Surrogate-model predictions

## rutile SnO2, substitutional Sr on the Sn site adjacent to one F atom in an interstitial position
estimated HSE06 results
remark: shallow levels aren't counted
ε(-2/-3) − E_V: 2.14 eV

## wurtzite ZnO [P63mc], As replacing a Zn atom next to a Ca_Zn substitution
ML-HSE06 results
remark: shallow levels aren't counted
E(+2/+1) − E_VBM: 1.46 eV

## baddeleyite (ZrO2), Cd on the Zr sublattice as a nearest neighbour of W occupying one Zr site
ML-estimated HSE06 results
remark: shallow levels aren't counted
ε(+2/+1) − E_V: 0.74 eV

## 4H-SiC, complex of the Na_i defect and the S-on-C substitution at nearest-neighbour separation
estimated HSE06 results
remark: shallow levels aren't counted
location of ε(+3/+2) above the valence band edge: 1.91 eV

## HfZrO4 [Pc], complex of nitrogen on the oxygen site and a W_Zr substitution, an ordered alloy
estimated HSE06 results
remark: shallow levels aren't counted
transition level above valence band (+1/0): 3.71 eV

## hexagonal La2O3 [P-3m1], Mg on La's site next to P on La's site
ML-estimated HSE06 results
remark: shallow levels aren't counted
energy of the +1/-1 transition above the valence band top: 3.9 eV

## cubic Sc2O3 [Ia-3], nearest-neighbour pair of the Fe-on-Sc substitution and the Al-on-Sc substitution
estimated HSE06 results
remark: shallow levels aren't counted
position of the +1/0 level above the VBM: 1.08 eV

## α-quartz SiO2, complex of boron substituting for silicon and copper at a silicon site
surrogate HSE06 results
remark: shallow levels aren't counted
thermodynamic charge transition level (-1/-2) from the valence band: 3.18 eV